Within ML-DFT-r2SCAN, lanthanum dissolved at low concentration in face-centered tetragonal In is found to have a solution energy relative to the elemental solute of -1.88 eV.